According to ML-HSE06, Cs6Ag3Ta2SbO12 in Fddd has a predicted band-gap energy of 3.43 eV. According to ML-DD-r²SCANH with spin-orbit coupling, HgYNaO$_{3}$ in Cmcm has a predicted band-gap energy of 4.42 eV. According to ML-HSE06, BaFeTa$_{3}$ in Amm2 has a predicted band-gap energy of 0.00 eV. According to ML-HSE06, Hf$_{8}$C$_{3}$Te$_{4}$ in C2/m has a predicted band-gap energy of 0.00 eV. According to ML-HSE06, Y4Se3Te2 in C2/m has a predicted band-gap energy of 0.00 eV. According to ML-HSE06, ScZrAs in P4/nmm has a predicted band-gap energy of 0.00 eV. According to ML-GW (G₀W₀@r²SCAN), MgBe$_{2}$O$_{3}$ in I4$_{1}$/acd has a predicted band-gap energy of 8.58 eV. According to ML-HSE06, CuHg2Se3 in Imm2 has a predicted band-gap energy of 0.00 eV. According to ML-G0W0 with spin-orbit coupling, ScTi5N6 in P42mc has a predicted band-gap energy of 1.04 eV. At the ML-HSE06 level, MgBeGe$_{2}$As$_{4}$ in I-42m shows a predicted band-gap energy of 0.31 eV. At the ML-HSE06 level, In4Te3SCl4 in P31 shows a predicted band-gap energy of 2.66 eV. According to ML-HSE06, MgPt2WO8 in C2/c has a predicted band-gap energy of 2.33 eV. According to ML-DD-r²SCANH with spin-orbit coupling, LaSc$_{3}$Se$_{8}$ in C2 has a predicted band-gap energy of 1.37 eV. At the ML-HSE06 level, CsRbTl$_{2}$Cl$_{4}$ in P2/m shows a predicted band-gap energy of 4.37 eV. At the ML-HSE06 level, defect chalcopyrite ZnIn$_{2}$Se$_{4}$ shows a predicted band-gap energy of 1.91 eV. At the ML-HSE06 level, MoNOF$_{7}$ in Cm shows a predicted band-gap energy of 4.71 eV.